ML-r2SCAN+rVV10 gives V(110) on KMgF3(110) (cubic perovskite structure) (remark: this method failed a lab check) a work of adhesion Wad (at most 2γ_metal) of 0.97 J m⁻². ML-r2SCAN+rVV10 gives the interface between Pt(001) and calcium hexaboride-structured YB6(111) (remark: this method failed a lab check) a work of adhesion Wad (at most 2γ_metal) of 3.58 J m⁻².